formula	symmetry	case	theory	remark	result
Al1 Co3 Ga4 Rh2 (11-20) surface	R-3m	-	ML-RPBE	-	DFT-RPBE adsorption energy E_ads of H -0.33 eV
ordered Mg0.5Zn0.5I2 (1 1 0) surface	P-43n	-	ML-r2SCAN	-	ionization potential (IP) 6.70 eV
Ba3 P2 Se8	P2_1/c	arsenic substitutional on selenium	ML-DD-RSH-CAM	further charges may be stable	E(+1/0) - E_VBM 1.03 eV
H26C31N3O10	P-1	-	ML-r²SCAN+rVV10	-	average electron effective mass 10.4 m₀
Ag6 Ba1 In6 (1 0 0) surface	Immm	-	ML-r2SCAN	-	surface energy γ 0.69 J m⁻²
Cl4 F2 Mn1 W1	R-3	-	ML-r²SCAN+U	-	average electron effective mass 9.3 m₀
Mg1 N2 Zr1	P1	at 300 K	ML-r2SCAN	-	phonon thermal conductivity of the isotopically pure crystal 10.8 W/m-K
Cu2 K1 P1 S4	Pmn2_1	-	ML-r2SCAN	without LO-TO splitting	highest optical phonon frequency at Γ 538 cm⁻¹
Im-3m Ta(110) on P6_3/mmc MoTe2(0001)	-	-	ML-r²SCAN+rVV10	this method failed a lab check	work of separation (WoS) 1.52 J m⁻²
Be1 Na4 P1 Sb3 Zn3	P6_3/mmc	-	ML-r2SCAN	-	predicted VBM–CBM gap 0.91 eV
P-3m1 CaMg2As2(10-11)/Pmc2_1 AlInN2(010) [wurtzite (10-10)] heterojunction, lattice match 2	-	-	ML-r²SCAN+rVV10 with HSE06 band edges	-	valence band offset (CaMg2As2 relative to AlInN2) 1.22 eV
AlP0.5625Sb0.4375/GaAs on Ge(110)	-	-	ML-HSE06 + spin-orbit coupling	this method failed a lab check	valence band offset (AlP0.5625Sb0.4375 relative to GaAs) -0.01 eV
monolayer TiS3 on Al(100)	-	-	ML-r²SCAN+rVV10	-	ideal work of separation (unrelaxed) 2.41 J m⁻²
amorphous Ge30Sb14Pt12Se44	-	-	ML-r²SCAN+rVV10	a learned potential made the glass	density 5.64 g/cc
amorphous B49Hf38Zr13 oxynitride with 17% N	-	-	ML-r²SCAN+rVV10	a learned potential made the glass	density 5.91 g/cc
Ag3 Nb1 S2 Se2	Cmm2	erbium substitutional on silver	ML-HSE06	further charges may be stable; 4f levels left out	E(+1/0) - E_VBM 1.15 eV
Fm-3m ErSb(100) on a P4_12_12 SiO2(001) substrate	-	-	ML-r²SCAN+rVV10 with HSE06 band edges	this method failed a lab check; 4f levels left out	Schottky barrier height for electrons 3.00 eV
Ge1 Si1 Te2 Zr2	C2/m	-	ML-r2SCAN	-	Drude plasma frequency calculated with r2SCAN 3.02 eV
Ag3 S2 Tl1	Pbcn	-	ML-r2SCAN	-	direction-averaged coefficient of linear thermal expansion (CLTE) at 300 K 21.7 ppm/K
HfS2 monolayer on a Ru(10-11) electrode	-	-	ML-r²SCAN+rVV10	-	ideal work of separation (unrelaxed) 1.88 J m⁻²
Ag2 Pd2 Y3	Fmmm	-	ML-r2SCAN	-	compression modulus 83 GPa
La0.5Bi0.5ScO3/CaSnO3 heterojunction (substrate: SrTiO3(001))	-	-	an ML model of a dielectric-dependent hybrid + spin-orbit coupling	this method failed a lab check	conduction band offset (CaSnO3 relative to La0.5Bi0.5ScO3) -0.30 eV
GeSe monolayer on a Co(0001) electrode	-	-	ML-r²SCAN+rVV10	-	ideal work of separation (unrelaxed) 2.50 J m⁻²
LiInMn3O8	P3m1	interstitial H	ML-r²SCAN with HSE06 band edges	further charges may be stable	E(+1/0) - E_VBM 2.51 eV
Ba1 In2 O14 P4	C2/c	-	ML-r2SCAN	without LO-TO splitting	highest optical phonon frequency at Γ 1241 cm⁻¹
Sb4 Sr11 Te5 (1 1 0) surface	Cc	-	ML-r²SCAN+D4	-	ionization potential (IP) 3.77 eV
sodium zinc phosphate	P2_1/c	lithium substitutional on zinc	ML-HSE06	further charges may be stable	E(0/−1) - E_VBM 0.87 eV
Fe1 Ni3 Te4	C2/m	-	ML-r2SCAN	-	plasma energy ħω_p 3.12 eV
h-BN monolayer on a Ta(100) electrode	-	-	ML-r²SCAN+rVV10 with HSE06 band edges	this method failed a lab check	Schottky barrier height for electrons 1.68 eV
Dy1 Ge2 Pt2 (0 0 1) surface	I4/mmm	-	ML-r2SCAN	-	vacuum work function 3.06 eV
Cs1 Ge2 Pt2	I4/mmm	-	ML-r2SCAN	-	compression modulus 38.2 GPa
Ca1 Cl4 Ra1 (0 0 1) surface	I4/mcm	from the bulk band edges	ML-r2SCAN	-	ionization potential (IP) 7.46 eV